These notes report only estimates from a machine-learned model of what the named methods would give, not calculations or measurements. Some random noise has been added.

Density functional theory with estimated DFT-HSE06 puts the binding energy (positive if they attract) (between neutral defects) for a C_Ge-Ni_i pair in zinc-blende Si0.5Ge0.5 (ordered arrangement of the alloy atoms) at 0.38 eV.
Based on estimated DFT-HSE06, the binding energy (positive if they attract) (between neutral defects) for the F_Ge–Ta_Si center in zinc-blende Si0.5Ge0.5 (alloy in an ordered configuration) is estimated at 2.8 eV.
With exchange and correlation described by estimated DFT-HSE06, the binding energy of the complex (positive if bound) for neutral pair from neutral constituents for C on Ge's site next to Y on Ge's site in diamond-cubic Ge (Fd-3m) is 1.8 eV.
Estimated DFT-HSE06 | a monovacancy with one C and one Be substituted in its first shell in diamond-cubic Ge (Fd-3m) | total association energy (energy released when the vacancy and all dopants come together, all species neutral) | 0.5 eV
For the interstitial trapping energy for a cluster of four S substituted next to a vacancy in diamond-cubic germanium after capturing interstitial F (remark: all defects neutral), the estimated DFT-HSE06 value is 1.33 eV.
At the estimated DFT-HSE06 level, the Eb for neutral defects (positive means attraction) for a La–O defect pair (La_Ge–O_Ge) in zinc-blende SiGe (long-range-ordered alloy) is 3.4 eV.
The sequential binding energy (energy with which the preformed neutral cluster holds one further neutral interstitial) for the defect in diamond-cubic Ge made by adding the Li interstitial to a cluster of three B substituted next to a vacancy, according to estimated DFT-HSE06, is 2.3 eV.
The short answer is that the estimated DFT-HSE06 binding energy Eb (positive means attraction) for neutral defects for the Nb_Si–S_Si complex in Si is 2.0 eV.
Checked the estimated DFT-HSE06 binding energy (positive if they attract) (between neutral defects) for Co in an interstitial position complexed with Cl in an interstitial position in diamond cubic Si (Fd-3m) and got about 0.4 eV.
What does estimated DFT-HSE06 give for the complex binding energy (neutral pair from neutral constituents, energy released on pairing) of the Zr-O pair (Zr_Ge–O_i) in zinc-blende SiGe (an ordered alloy)? 2.1 eV.
Estimated DFT-HSE06 predicts the pairing energy for neutral pair from neutral constituents (positive = bound) for a Ni$_{\mathrm{Si}}$-Ni$_{\mathrm{Si}}$ pair in zinc-blende SiGe (chemically ordered alloy) to be about 0.4 eV.
The estimated DFT-HSE06 data give the association energy (energy cost of separating the pair) for neutral pair from neutral constituents for a Ni–B defect pair (Ni_Ge–B_Ge) in α-germanium as -0.4 eV.
As for the Al_Si–Au_Ge center in zinc-blende Si0.5Ge0.5 (an ordered alloy), the binding energy (positive if they attract) (between neutral defects) with estimated DFT-HSE06 comes out at 0.63 eV.
System: a vacant site bordered by one S and one Al in substitutional positions in Si-I; functional: estimated DFT-HSE06; total binding energy (energy released on assembling the neutral cluster from isolated neutral defects): 4.6 eV.
Entry for a substitutional yttrium impurity neighboring a substitutional bismuth impurity in silicon-I: estimated DFT-HSE06 pair binding energy for neutral defects (energy released on pairing) = 2.4 eV.
